GaN with an a-SiTe0.44N1.04 overlayer by ML-r2SCAN with hybrid band edges (remark: a learned potential made the glass; this method failed a lab check) => electron barrier 1.61 eV
amorphous Si0.8Zr0.2O2 on 4H-SiC by ML-r2SCAN with hybrid band edges (remark: a learned potential made the glass; this method failed a lab check) => electron barrier 2.38 eV
Ge with an a-Hf2Pr2O7 overlayer by ML-r2SCAN with hybrid band edges (remark: a learned potential made the glass; this method failed a lab check; 4f levels left out) => electron barrier 2.78 eV
amorphous Sc0.6La0.4S1.5 on GaN by ML-r2SCAN with hybrid band edges (remark: a learned potential made the glass; this method failed a lab check) => electron barrier 1.05 eV
amorphous Nb0.7Ca0.3O2.05 on GaN by ML-r2SCAN with hybrid band edges (remark: a learned potential made the glass; this method failed a lab check) => electron barrier 1.20 eV
amorphous Sc0.9Ti0.1O1.55 on Si by ML-r2SCAN with hybrid band edges (remark: a learned potential made the glass; this method failed a lab check) => electron barrier 1.26 eV
4H-SiC with an a-Ga0.7Ta0.3O1.54N0.17 overlayer by ML-r2SCAN with hybrid band edges (remark: a learned potential made the glass; this method failed a lab check) => electron barrier -0.02 eV
GaN with an a-Er0.9In0.1O1.13N0.28 overlayer by ML-r2SCAN with hybrid band edges (remark: a learned potential made the glass; this method failed a lab check; 4f levels left out) => electron barrier 0.62 eV
Ge with an a-Pr0.7In0.3O1.5 overlayer by ML-r2SCAN with hybrid band edges (remark: a learned potential made the glass; this method failed a lab check; 4f levels left out) => electron barrier 1.57 eV
amorphous Dy0.7Zr0.3O1.65 on InGaAs2 by ML-r2SCAN with hybrid band edges (remark: a learned potential made the glass; this method failed a lab check; 4f levels left out) => electron barrier 2.63 eV
amorphous Ga0.6La0.4O1.5 on monolayer WS2 by ML-r2SCAN with hybrid band edges (remark: a learned potential made the glass; this method failed a lab check) => electron barrier 1.84 eV
GaN with an a-B0.6Al0.4O1.09N0.27 overlayer by ML-r2SCAN with hybrid band edges (remark: a learned potential made the glass; this method failed a lab check) => electron barrier 3.68 eV
amorphous AlGaO3 on InAlAs2 by ML-r2SCAN with hybrid band edges (remark: a learned potential made the glass; this method failed a lab check) => electron barrier 0.54 eV
SiGe with an a-Nb0.9La0.1O2.4 overlayer by ML-r2SCAN with hybrid band edges (remark: a learned potential made the glass; this method failed a lab check) => electron barrier 0.57 eV
GaN with an a-Al0.8Si0.2N1.07 overlayer by ML-r2SCAN with hybrid band edges (remark: a learned potential made the glass; this method failed a lab check) => electron barrier 1.28 eV
monolayer WSe2 with an a-Y0.8Zr0.2O1.6 overlayer by ML-r2SCAN with hybrid band edges (remark: a learned potential made the glass; this method failed a lab check) => electron barrier 2.60 eV